crystal; method; interface energy E_int [J m-2]
ZrAl3/Ge(001) interface; ML-r2SCAN meta-GGA; 0.96
Ni2Si/AlGaN2(0001) interface; ML-r2SCAN meta-GGA; 1.99
Y2In on AlP(110); ML-r2SCAN meta-GGA; -0.70
ZrZn/AlN(10-10) interface; ML-r2SCAN meta-GGA; 1.68